- SrCN2 (01-12) (R-3m)/TiNiSn (110) (F-43m) heterojunction, fit 2: ML-r2SCAN+rVV10 with HSE06 band edges valence band offset (SrCN2 relative to TiNiSn) -2.59 eV
- cubic ordered Mg0.25Cd0.75S (#215), Er_Cd defect, in the growth that favours it most: ML-r2SCAN+rVV10 with HSE06 band edges (remark: further charges may be stable) ΔHf (EF = E_VBM + Eg/2) 0.36 eV
- monoclinic Na5ReO6 (sodium rhenium oxide) (#12): ML-r2SCAN hole mass 8.5 m₀
- Fm-3m LiCl(100) on I4/mmm Rb2HgO2(001): ML-r2SCAN+rVV10 with HSE06 band edges valence band offset (LiCl relative to Rb2HgO2) -3.75 eV